a-Tm0.7Ti0.3O1.65/GaN interface by ML-r2SCAN with hybrid band edges (remark: a learned potential made the glass; this method failed a lab check; 4f levels left out) -> electron tunneling barrier 1.30 eV
Nb1 Ti3 (space group Fm-3m), (110) face by ML-r2SCAN -> E_surf 1.96 J/m2
PtNi4B3 (space group Pmmm) by ML-r2SCAN -> bulk modulus B_0 260 GPa
Br4 In1 Na1 Tl2 (space group P2/m) by ML-r2SCAN+rVV10 -> average electron effective mass 0.34 m_e